Surrogate-model predictions

| formula | theory | remark | result |
|---|---|---|---|
| YZn(100) (Pm-3m) on a Tm(0001) (P63/mmc) substrate | ML-predicted r2SCAN+rVV10 | - | work per unit area to separate the interface into two free surfaces 2.6 J/m^2 |
| VIr3(110) (Pm-3m) on a W(100) (Im-3m) substrate | ML-predicted r2SCAN+rVV10 | - | work per unit area to separate the interface into two free surfaces 6 J/m^2 |
| Si3Ge(112) (P-4m2) [diamond structure (110)] on a TlBr(110) (Pm-3m) substrate | ML-predicted r2SCAN+rVV10 | - | work per unit area to separate the interface into two free surfaces 0.8 J/m^2 |
| I4mm Pb2ZrTiO6(100) [perovskite (110)] on Pnma CaZrO3(001) | ML-predicted r2SCAN+rVV10 | - | work per unit area to separate the interface into two free surfaces 2.4 J/m^2 |
| NiO(100) (Fm-3m) on a Rh2S3(100) (Pbcn) substrate | ML-predicted r2SCAN+rVV10 | - | work per unit area to separate the interface into two free surfaces 0.9 J/m^2 |
| Ti3Al(10-10) (P63/mmc) on a TaAs(001) (I41md) substrate | ML-predicted r2SCAN+rVV10 | - | work per unit area to separate the interface into two free surfaces 4.6 J/m^2 |
| K(100) (Im-3m) on a Sr3Sn2O7(100) (Cmcm) substrate | ML-predicted r2SCAN+rVV10 | this method failed a lab check: work of separation | work per unit area to separate the interface into two free surfaces 0.3 J/m^2 |
| Fm-3m YH2(110) on I4/mmm WSi2(001) | ML-predicted r2SCAN+rVV10 | - | work per unit area to separate the interface into two free surfaces 2.2 J/m^2 |
| Be(0001) (P63/mmc) on a LaMg(111) (Pm-3m) substrate | ML-predicted r2SCAN+rVV10 | - | work per unit area to separate the interface into two free surfaces 2.4 J/m^2 |
| Ti2GaN(0001) (P63/mmc) on a LaRh2(100) (Fd-3m) substrate | ML-predicted r2SCAN+rVV10 | - | work per unit area to separate the interface into two free surfaces 4.1 J/m^2 |
| Li(110) deposited on Ca-terminated orthorhombic perovskite-type CaSnO3(010) | ML-predicted r2SCAN+rVV10 | this method failed a lab check: a work of adhesion's change between two substrates | reversible work per unit area to separate the interface into two free surfaces 1.1 J/m^2 |
| Ni3Se2(01-12) (R32) on an Au(100) (Fm-3m) substrate | ML-predicted r2SCAN+rVV10 | - | work per unit area to separate the interface into two free surfaces 1 J/m^2 |
| LaSe(100) (Fm-3m) on a Cu2GeTe3(010) (Imm2) substrate | ML-predicted r2SCAN+rVV10 | - | work per unit area to separate the interface into two free surfaces 1 J/m^2 |
| NiAl(110) deposited on cubic perovskite-type KTaO3(110) | ML-predicted r2SCAN+rVV10 | this method failed a lab check: a work of adhesion's change between two substrates | reversible work per unit area to separate the interface into two free surfaces 0.9 J/m^2 |
| Co2MnGa(100) (Fm-3m) on an ErAs(100) (Fm-3m) substrate | ML-predicted r2SCAN+rVV10 | - | work per unit area to separate the interface into two free surfaces 3 J/m^2 |
| Ni3Ge(110) (Pm-3m) on a Ba3As14(010) (P21/c) substrate | ML-predicted r2SCAN+rVV10 | this method failed a lab check: work of separation | work per unit area to separate the interface into two free surfaces 2.6 J/m^2 |